At the ML-DFT-r2SCAN level, the amorphous ZrO2–Mo3Sc interface (remark: a learned potential made the glass) shows a unrelaxed work of separation of 3.87 J/m².

At the ML-r2SCAN+rVV10 level, a neutral vacancy on the S sublattice in Rb6Sn2S7 [P2_12_12_1] (S-rich) shows a defect formation energy of 1.65 eV.

At the ML-DFT-r2SCAN level, the GaP(001)–YNi interface shows an interface energy of -1.53 J/m².

According to ML-r2SCAN+U, Mo2F7 [Imma] (remark: without LO-TO splitting) has a top optical phonon of 660 cm-1.

At the ML-DFT-r2SCAN level, Ba2BiAmO6 [C2/m] shows a mean electron mass of 2.32 m_e.

According to ML-DFT-r2SCAN, YScO3 [R3c] has an energy of formation of -3.83 eV/atom.

At the ML-DFT-r2SCAN level, the (10-14) facet of Sc5FeZn4 [R-3m] shows a surface energy of 1.52 J/m2.

According to ML-DFT-r2SCAN, Ac3Th9Zn6Cd18Si8 [R-3m] has an energy of formation of -0.43 eV/atom.

At the ML-r2SCAN, quasi-harmonic to first order level, Y2RhZn [P6/mmm] shows a mean linear thermal expansion at 300 K by r2SCAN of 11.9 10⁻⁶/K.

At the ML-DFT-r2SCAN level, amorphous Hf58Mg26Sr16 oxide (remark: a learned potential made the glass) shows a static dielectric constant of 16.0.

According to ML-r2SCAN with HSE06's shift, amorphous titanium-arsenic-selenium (17 at.% Ti, 5 at.% As and 78 at.% Se) (remark: a learned potential made the glass; this method failed a lab check) has an estimated Tauc gap of 1.44 eV.

At the ML-HSE06 + spin-orbit coupling level, Hg0.4375Cd0.5625S/GaAs0.4375Sb0.5625 on CdS0.625Se0.375(001) (remark: this method failed a lab check) shows a hole barrier from the first layer into the second of -1.30 eV.